Estimated by a model fitted to DFT

| formula | system | theory | remark | transition level below conduction band (-2/-3) [eV] |
|---|---|---|---|---|
| monoclinic HfO2 | nearest-neighbour pair of Sr at a site normally held by Hf and Mo at a site normally held by Hf | estimated HSE06 | shallow levels aren't counted | 0.61 |